Estimates, from a fitted model

# ML-estimated ε_0; ML-estimated coefficient of thermal conductivity [W/(m K)]; ML-estimated volume per atom [Å³]
GeV$_{2}$O$_{4}$, 19.0 3.85 10.9
Ca$_{2}$CuWO$_{6}$, 20.2 2.50 11.6
Li$_{2}$Ru(OH)$_{6}$, 8.8 1.96 8.1
Sr$_{1.8}$Ca$_{0.2}$TiO$_{4}$, 47.6 2.27 13.4
Co3P3O11, 8.4 3.82 10.8
Sr$_{2}$CoHf$_{2}$O$_{7}$, 19.5 2.38 13.1
Ba$_{5}$Sb$_{2}$Br$_{2}$O$_{15}$ (space group P-3m1), 13.5 1.16 16.1
BiTiO$_{3}$ (space group Pnma), 235 1.78 12.5
Ho$_{0.8}$Sm$_{0.2}$BrO, 13.2 2.26 19.9
ZnHg2SeO6, 10.2 1.54 14.7
Sr$_{3}$Ga$_{4}$O$_{9}$, 10.4 3.62 14.6
Li$_{0.06}$Gd$_{2}$Cu$_{0.94}$O$_{4}$, 16.3 6.8 12.7
Na$_{3}$Nb$_{3}$B$_{2}$O$_{12}$, 32.6 2.21 11.9
K$_{3}$HfCuF$_{9}$, 7.1 1.64 14.9
Cs$_{5}$ReO$_{6}$, 10.8 0.69 23
Ca4LaFe3O10, 21.2 3.60 12.7